These calculated values have been blurred a little, so none is exact.

Result for Nb on Ti's site next to interstitial H in tetragonal SrTiO3 (I4/mcm) (remark: sensitive to the host's soft mode; the perfect host can distort, which the reference lacks), approximate HSE06 level, E<sub>b</sub> (Nb<sub>Ti</sub><sup>+</sup> + H<sub>i</sub><sup>+</sup> → (Nb<sub>Ti</sub>–H<sub>i</sub>)<sup>2+</sup>, isolated defects minus complex): about -0.52 eV.
The approximate HSE06 number for the E<sub>b</sub> (E<sub>F</sub> at the CBM, isolated defects minus complex) of a Ga-site vacancy paired with a substitutional Sn impurity at the Ga site in indium gallium zinc oxide (No. 10, ordered mixed crystal) (remark: v_Ga can rearrange into a lower defect) is about 1.3 eV.
With the approximate r²SCAN functional, the E<sub>b</sub> (Ta<sub>Hf</sub><sup>+</sup> + V<sub>Zr</sub><sup>-</sup> → (Ta<sub>Hf</sub>–V<sub>Zr</sub>)<sup>0</sup>, isolated defects minus complex) for Ta on Hf's site next to a vacancy of Zr in HfZrO4 (Pc, an ordered alloy) (remark: the host may rearrange around Ta_Hf–v_Zr(0); Ta_Hf–v_Zr can rearrange into a lower defect; the host may rearrange around v_Zr(-1); v_Zr can rearrange into a lower defect) works out to about 0.6 eV.
For F on O's site next to N on O's site in α-Al2O3 (R-3c), the E<sub>b</sub> (F<sub>O</sub><sup>-</sup> + N<sub>O</sub><sup>-</sup> → (F<sub>O</sub>–N<sub>O</sub>)<sup>2-</sup>, isolated defects minus complex) at the approximate PBE0 level of theory is about 0.31 eV.
The value we adopt for the approximate r²SCAN E<sub>b</sub> (B<sub>C</sub><sup>-</sup> + V<sub>C</sub><sup>2+</sup> → (B<sub>C</sub>–V<sub>C</sub>)<sup>+</sup>, isolated defects minus complex) of a C-site vacancy paired with a substitutional B impurity at the C site in 4H-carborundum (No. 186) is 1.22 eV.
In approximate HSE06, the E<sub>b</sub> (La<sub>Zr</sub><sup>0</sup> + Mg<sub>Hf</sub><sup>+</sup> → (La<sub>Zr</sub>–Mg<sub>Hf</sub>)<sup>+</sup>, isolated defects minus complex) associated with a substitutional Mg impurity at the Hf site paired with a substitutional La impurity at the Zr site in hafnium zirconate (No. 7, ordered mixed crystal) (remark: the host may rearrange around La_Zr–Mg_Hf(+1); the host may rearrange around Mg_Hf(+1); a lower state of Mg_Hf(+1) may be missing) is about 1.2 eV.
In the case of the divacancy in alpha-germanium, the E<sub>b</sub> (V<sub>Ge</sub><sup>2-</sup> + V<sub>Ge</sub><sup>-</sup> → (V<sub>Ge</sub>–V<sub>Ge</sub>)<sup>3-</sup>, isolated defects minus complex) from approximate HSE06 is about 1.3 eV.
Estimated E<sub>b</sub> (Si<sub>Hf</sub><sup>-</sup> + V<sub>O</sub><sup>0</sup> → (Si<sub>Hf</sub>–V<sub>O</sub>)<sup>-</sup>, isolated defects minus complex) for an O-site vacancy paired with a substitutional Si impurity at the Hf site in baddeleyite-type hafnium dioxide (approximate PBE0): about 1.01 eV.
The table lists the approximate r²SCAN E<sub>b</sub> (As<sub>C</sub><sup>+</sup> + Mg<sub>C</sub><sup>-</sup> → (As<sub>C</sub>–Mg<sub>C</sub>)<sup>0</sup>, isolated defects minus complex) for As on C's site next to Mg on C's site in C (Fd-3m) as about 2.4 eV.
